Surrogate-model predictions

crystal	method	remark	work of separation [J/m²]
P63/mmc Hf(0001) on R-3m RbYS2(10-14)	ML-estimated r2SCAN+rVV10	this method failed a lab check: work of separation	1.1
tetragonal Nb21S8(110)/tetragonal CuAl2(101)	ML-estimated r2SCAN+rVV10	-	3.9
monoclinic Ta2Te3(20-1)/cubic PrN(100)	ML-estimated r2SCAN+rVV10	this method failed a lab check: work of separation	0.6
monoclinic InTaO4(010)/orthorhombic BaCl2(001)	ML-estimated r2SCAN+rVV10	-	0.7
P63/mmc TiSe(10-10) on Fm-3m Co2FeAl(110)	ML-estimated r2SCAN+rVV10	-	2.3
tetragonal VNi3(101)/cubic Co2MnSi(111)	ML-estimated r2SCAN+rVV10	-	5.2
Pnma TcP3(100) on P63mc BeO(0001)B	ML-estimated r2SCAN+rVV10	-	0.6
Pm-3m ZrRu(111) on P63/mmc Er(0001)	ML-estimated r2SCAN+rVV10	-	3.8